Estimates, from a fitted model

# ML-estimated formation enthalpy [eV atom⁻¹]; ML-estimated mean atomic volume [Å^3]; ML-estimated coefficient of thermal conductivity [W/(m K)]; ML-estimated Knoop hardness [gigapascals]; ML-estimated highest phonon frequency [cm-1]
AsLaO₆Pd = -1.93 12.85 4.96 7.7 744
Ca2MgO2 = -2.51 16.19 19.3 5.2 460
ZnV (Fm-3m) = -0.06 14.06 33.0 2.51 235
Zr2Sn = -0.66 22.0 15.3 6.7 232
IF₃ (iodine(III) fluoride) = -1.33 17.30 1.14 1.65 601
Tb₃SbSe₇ = -1.52 24.5 0.72 2.79 219
Eu₀.₀₆Pb₀.₉₄O₁.₉₂₅ = -1.07 13.90 5.4 4.64 651
SmCoSe₃ = -1.21 20.7 1.27 3.19 241
Mo₂FeAu = 0.05 14.90 22.3 5.4 253
C₃Ga₄ = 0.16 12.69 10.3 9.2 746
Ho11Tb10 = -0.07 31.3 8.7 0.53 124
Cl₂O₅ = -0.03 15.87 2.20 1.05 1194
NiH2SeO5 = -1.04 10.27 3.06 3.16 2303
Fe₉Au₂ = 0.08 13.20 33.8 3.36 278
O4SiSn (I41/amd) = -2.51 10.84 16.5 12.9 1024
FeCl (iron(I) chloride) = -0.83 19.20 3.18 1.47 294
Ni₀.₉₉Rh₀.₀₁P₄.₂₂₂ = -0.29 15.61 10.3 9.2 475
Mg0.7Ba0.3HF = -2.21 12.36 2.91 3.40 1230
Fe3Si2 = -0.33 11.82 4.83 10.2 437
Ir4Sm5 (Pnma) = -0.69 22.7 6.8 4.13 184
LuSbO₄ = -2.67 12.15 5.2 8.0 781
Na₂O₅ = -0.77 13.54 2.09 1.25 1162
Cs₂LiRuCl₆ (Fm-3m) = -1.72 26.8 0.66 1.43 346
MgP₆₆ = -0.03 20.9 14.8 3.67 508